Surrogate-model predictions

{"compound": "TaN(11-20) (P-62m) grown on tetragonal CaHBr(001)", "method": "surrogate r2SCAN+rVV10", "remark": "this method failed a lab check: work of separation", "interfacial work of separation [J/m2]": 0.26}
{"compound": "cubic InAs(100) grown on tetragonal Ba2CaWO6(110)", "method": "surrogate r2SCAN+rVV10", "interfacial work of separation [J/m2]": 1.26}